crystal; space group; method; universal anisotropy index
SrBa3IrO6; C2; ML-r2SCAN; 0.266
Hf7NbSi8C4; P4/mbm; ML-r2SCAN; 0.140
Al3V2Ga3W3O22; P-1; ML-r2SCAN+U; 0.35
ordered Ti5Al1.25Ga0.75; Pm-3; ML-r2SCAN; 0.123
NaSc5As8H14O27; P-1; ML-r2SCAN; 1.51
SmSI-type hafnium chloronitride; -; ML-r2SCAN+rVV10; 8.0
Zr3Zn3Cu7Rh2; Cmme; ML-r2SCAN; 0.281
Y6Pu10Cr3Si12Au12; I4/mmm; ML-r2SCAN; 0.202
YIrRh4Ge2; R-3m; ML-r2SCAN; 0.84
Sr2Rh2Zn; Pnma; ML-r2SCAN; 0.40
Mg6Ni2Sb; P-3m1; ML-r2SCAN; 3.4
NiSnBi3Sb3; P21/c; ML-r2SCAN+rVV10; 2.28
Pd6BeBi; P4/mmm; ML-r2SCAN; 0.89
Rb6Mn3NiH14; P-1; ML-r2SCAN; 0.44
AlIn2Ni3Au3; Fm-3m; ML-r2SCAN; 2.21
Ba3Pd3In8; Immm; ML-r2SCAN; 0.35
B18H22I4Hg2S2; P-1; ML-r2SCAN+rVV10; 2.29
C15 DyMn2; -; ML-r2SCAN; 0.049
K3BaW4O12; C2/m; ML-r2SCAN; 0.39
V4GaC2; Cmcm; ML-r2SCAN; 0.54
ScPdZnGa2; I-4m2; ML-r2SCAN; 0.71
Ca2AgIr3Ga4; P-4m2; ML-r2SCAN; 0.45
BaAuSi; P213; ML-r2SCAN; 0.196
Y5RuPd4; P4/mmm; ML-r2SCAN; 0.075